Approximate values from a learned model (not first-principles results):

ML-HSE06+SOC run on CdSe/Cd0.3125Mg0.6875Te on GaSb(110) (remark: this method failed a lab check) finished: electron barrier from the first layer into the second = 1.42 eV
ML-r2SCAN+rVV10 run on CaGd14HfN15O (Pmma) finished: bulk modulus = 162 GPa